crystal & space group & case & theory & E_vac − E_VBM [eV] \\
\hline
ZrP2Te6 (101) & P4_2/m, No. 84 & from the bulk band edges & ML-HSE06 hybrid DFT & 5.39 \\